In Zn0.77Ca0.23Ga2O4 the ML-estimated band gap E_g is 3.88 electronvolts at room temperature.
In ILaSe the ML-estimated band gap E_g is 3.29 electronvolts at room temperature.
In In0.08Ga1.92HgSe4 the ML-estimated band gap E_g is 1.89 electronvolts at room temperature.
In La0.5Y1.5Te3 the ML-estimated band gap E_g is 1.07 electronvolts at room temperature.
In CuPt0.36Rh1.64S4 the ML-estimated band gap E_g is 0.70 electronvolts at room temperature.
In Ba5O7Si3 the ML-estimated band gap E_g is 2.97 electronvolts at room temperature.
In In0.31Ga0.69P the ML-estimated band gap E_g is 2.06 electronvolts at room temperature.
In MgSb2S4 the ML-estimated band gap E_g is 1.11 electronvolts at room temperature.